Machine-learning estimates, not calculations

- Si(110) (Fd$\bar{3}$m)/GdGaO$_3$(100) (Pnma) junction: ML-predicted r2SCAN+rVV10 work of separation 2 J/m²
- P6/mmm YB2(10-11) on Fm-3m Ir2P(111): ML-predicted r2SCAN+rVV10 work of separation 3.5 J/m²